Values estimated by a neural network

ML-r2SCAN+rVV10 with HSE06 band edges predicts that CdSe(10$\bar{1}$0) (P6$_3$mc) contacted by ZrS(001) (P4/nmm) (remark: this method failed a lab check) has a Schottky barrier to the conduction band of -0.24 eV.